Estimates, from a fitted model

compound | ML-estimated energy gap [eV]
K2SrCeBr8 = 3.2
KCeTe2 = 2.0
La2C2O7 = 6.3
Cs2CuH2Br2 = 3.9
Tl2Zn3S4 = 2.5
Rb2TiCu2Se4 = 1.8
Tb4InSbS9 (Aea2, orthorhombic) = 2.1
Al0.17Sn0.83O2 = 4.1